Task: estimate the ML-r²SCAN result for a (1 0 0) slab of BaCaScCoSnO3 [No. 129].
Answer: γ_surf 0.83 J/m^2